Estimated by a model fitted to DFT

[ML-estimated r²SCAN+rVV10] cubic Ba3SnO(100) on top of cubic SrO(100) (remark: this method failed a lab check: work of separation): work of separation = 0.7 J/m²
[ML-estimated r²SCAN+rVV10] monoclinic Co2Al9(001) on top of rhombohedral Ba2BiSbO6(01-12) (remark: this method failed a lab check: work of separation): work of separation = 1.4 J/m²
[ML-estimated r²SCAN+rVV10] Pd(001) on top of TaN-terminated ε-Fe2N-type Ta2N(10−11) (remark: this method has passed no lab check, and failed one on pairs that react): work of separation = 3.8 J/m²
[ML-estimated r²SCAN+rVV10] orthorhombic YGe(010) on top of cubic InAs(110) (remark: this method failed a lab check: work of separation): work of separation = 1.4 J/m²
[ML-estimated r²SCAN+rVV10] fcc Pb(110) on top of cubic Rb2SnCl6(110) (remark: this method failed a lab check: work of separation): work of separation = 0.3 J/m²
[ML-estimated r²SCAN+rVV10] fluorite-type PtIn2(110) on top of tetragonal La2Pd2O5(100) (remark: this method failed a lab check: work of separation): work of separation = 1.1 J/m²
[ML-estimated r²SCAN+rVV10] cubic FeRh(110) on top of hexagonal Co(10-10): work of separation = 4.9 J/m²
[ML-estimated r²SCAN+rVV10] 6H SiC(0001)B on I-42d MgSiAs2(100): work of separation = 2.6 J/m²
[ML-estimated r²SCAN+rVV10] fcc Au(100) on top of rhombohedral BaSnF6(11-20) (remark: this method failed a lab check: work of separation): work of separation = 0.4 J/m²
[ML-estimated r²SCAN+rVV10] hexagonal Ru2B3(10-11) on top of tetragonal Sn(101): work of separation = 2.4 J/m²
[ML-estimated r²SCAN+rVV10] tetragonal Ba2Nb5O9(001) on top of cubic SrS(100) (remark: this method failed a lab check: work of separation): work of separation = 1.8 J/m²
[ML-estimated r²SCAN+rVV10] Pm-3m ErMg(110) on Fm-3m Pt(100): work of separation = 5.2 J/m²
[ML-estimated r²SCAN+rVV10] orthorhombic Cu3Ge(100) on top of tetragonal La2O2Te(101) (remark: this method failed a lab check: work of separation): work of separation = 0.7 J/m²
[ML-estimated r²SCAN+rVV10] tetragonal YSi2(103) on top of tetragonal MoO2(101): work of separation = 1.8 J/m²
[ML-estimated r²SCAN+rVV10] tetragonal TiAl3(001) on top of CsCl-type NdCd(111): work of separation = 2.4 J/m²
[ML-estimated r²SCAN+rVV10] TiO2(112) [I4_1/amd] on top of rock-salt KF(100): work of separation = 0.4 J/m²